To the reader: each result here is what a machine-learned model estimates the named functional would give, not a calculation or measurement. Some random noise has been added.

Modelling the Ag interstitial at the buried interface of Pd3Sn-covered SiGe(001) (remark: an idealized interface) with ML-estimated r2SCAN, one finds that the segregation energy (final minus initial energy as the dopant leaves the semiconductor interior for the best interface site) is -1.5 eV.
The ML-estimated r2SCAN data give the interfacial segregation energy (energy at the preferred interface site, taking the semiconductor interior as zero) for an interface between Ag (fcc) and Ge(001) containing Au at an interstitial site (remark: an idealized interface) as -2.21 eV.
For a single vanadium interstitial at the interface of ScGe on SiGe(110) (remark: an idealized interface), ML-estimated r2SCAN gives the segregation energy per dopant atom as -1.1 eV.
Next is the Si_Ge substitutional defect where Y5Ge3 meets Ge(111) (remark: an idealized interface), where ML-estimated r2SCAN puts the bulk-to-interface transfer energy (dopant energy at the best interface site minus that in the semiconductor) at -0.1 eV.
For the interfacial segregation energy (energy at the preferred interface site, taking the semiconductor interior as zero) of the Pd/Ge(001) heterointerface hosting the H_i defect (remark: an idealized interface), ML-estimated r2SCAN yields -0.8 eV.
The ML-estimated r2SCAN value of the interface segregation energy (referenced to the dopant inside the semiconductor, negative if the best interface site attracts it) for the Er/SiGe(001) interface with substitutional N on the Si site (remark: an idealized interface) is -4.6 eV.
For a single Mo interstitial sitting between the RhGa film and the Si(001) surface (remark: an idealized interface), the solute segregation energy (energy with the dopant at its preferred interface site less that with it in the semiconductor) at the ML-estimated r2SCAN level of theory is -2.35 eV.
ML-estimated r2SCAN | the H_i defect at the plane of contact between PtGe and Si(111) (remark: an idealized interface) | interface segregation energy (referenced to the dopant inside the semiconductor, negative if the best interface site attracts it) | about -1.2 eV
Turning to the Hf5Sn3 (relaxed from COD 1523285)/SiGe(110) heterointerface hosting a single O interstitial (remark: an idealized interface), the ML-estimated r2SCAN minimum segregation energy (interface minus semiconductor interior, at the most favourable site) amounts to about -2.1 eV.
Using ML-estimated r2SCAN, we find that the best-site segregation energy for the W (bcc)/Si(110) interface with one S atom in place of a host Si atom (remark: an idealized interface) is -2.6 eV.
